Estimates from a network trained on simulations for materials that may not exist

ML-r2SCAN with spin–orbit coupling run on MgSbCuSe2S in Cmcm, #63 finished: magnitude of the valence-band spin splitting = 0.00 meV
ML-r2SCAN with spin–orbit coupling run on Cd2S2As3P in C2 finished: magnitude of the valence-band spin splitting = 7.22 meV
ML-r2SCAN with spin–orbit coupling run on Si16H4N4I4 in R3m, #160 finished: magnitude of the valence-band spin splitting = 0.43 meV
ML-r2SCAN with spin–orbit coupling run on CaLi2C3 in I4/mmm, #139 finished: magnitude of the valence-band spin splitting = 0.00 meV
ML-r2SCAN with spin–orbit coupling run on Li6Sn2O7 in P-1 finished: magnitude of the valence-band spin splitting = 0.00 meV
ML-r2SCAN with spin–orbit coupling run on ScZnAg2F7 in Imm2, #44 finished: magnitude of the valence-band spin splitting = 1.65 meV
ML-r2SCAN with spin–orbit coupling run on K3Rb3In6P8O32 in P-1 finished: magnitude of the valence-band spin splitting = 0.00 meV
ML-r2SCAN with spin–orbit coupling run on Ag3TeI in R3, #146 finished: magnitude of the valence-band spin splitting = 34.07 meV